Rough figures, taken from calculations and perturbed at random

approximate HSE06 run on alpha-quartz SiO2, interstitial O next to interstitial O finished: binding energy (positive if they attract) (between neutral defects) = 2.04 eV